Estimates for ideal, clean interfaces

LaGa2(0001) deposited on KAs(010) by ML-r2SCAN+rVV10 (remark: this method failed a lab check: work of separation) → separation work 0.61 J/m²
indium phosphate (010) deposited on dicalcium silicate (100) by ML-r2SCAN+rVV10 → separation work 0.84 J/m²
P-3m1 BaMg2P2(10-11) on P-3m1 SrMg2N2(10-11) by ML-r2SCAN+rVV10 → separation work 0.93 J/m²
Ti2GaN(0001) deposited on chromia(01-12) by ML-r2SCAN+rVV10 (remark: this method failed a lab check: work of separation) → separation work 4.5 J/m²
beryllium carbide (111) deposited on copper selenophosphate (110) by ML-r2SCAN+rVV10 → separation work 0.55 J/m²
P63/m Si3N4(10-10) on Fdd2 Au2O3(110) by ML-r2SCAN+rVV10 → separation work 2.83 J/m²
P63/mmc Cd(10-10) on Fm-3m Rh(111) by ML-r2SCAN+rVV10 → separation work 2.93 J/m²
dinickel silicide (001) deposited on ruthenium aluminide (100) by ML-r2SCAN+rVV10 → separation work 5.21 J/m²
Ir2Si(010) deposited on Sr2GeSe4(010) by ML-r2SCAN+rVV10 (remark: this method failed a lab check: work of separation) → separation work 1.08 J/m²
dizirconium silicide (211) deposited on β-W(110) by ML-r2SCAN+rVV10 → separation work 4.3 J/m²
P63/mmc Ta2AlC(0001) on Im-3m Na(110) by ML-r2SCAN+rVV10 → separation work 1.68 J/m²
Fm-3m TaC(100) on Pm-3n V3Sn(100) by ML-r2SCAN+rVV10 → separation work 3.08 J/m²